Compound; Theory; Energy per unit area to separate the interface into unrelaxed slabs [J m⁻²]
Pb (100)/ML α-In₂Se₃ (tetrahedral In down) contact; ML-r2SCAN+rVV10; 0.3
PtTe₂/ML MoS₂ contact; ML-r2SCAN+rVV10; 0.3
monolayer α-In2Se3 (octahedral In down) on TaSe2; ML-r2SCAN+rVV10; 0.2
ZrTe₂/ML SnO contact; ML-r2SCAN+rVV10; 0.2
monolayer antimonene on Ni(100); ML-r2SCAN+rVV10; 2.0
monolayer GeS on ZrSiS; ML-r2SCAN+rVV10; 0.3
monolayer ZrSe3 on TaN(110); ML-r2SCAN+rVV10; 3.8
monolayer MoS2 on Co(10-10); ML-r2SCAN+rVV10; 1.4
Mo (111)/ML PtTe₂ contact; ML-r2SCAN+rVV10; 2.6
Mo (110)/ML MoSSe (Se side down) contact; ML-r2SCAN+rVV10; 1.6
graphite/ML Bi₂Se₃ contact; ML-r2SCAN+rVV10; 0.3
monolayer antimonene on W(110); ML-r2SCAN+rVV10; 1.9